{"compound": "HfPt15Se16", "space_group": "Fmm2", "system": "(010) slab", "method": "ML-DFT (PBEsol)", "electron work function [eV]": 5.4}
{"compound": "amorphous Te32Si9Se59", "method": "an ML model of a learned potential", "volumetric mass density [g cm⁻³]": 4.5}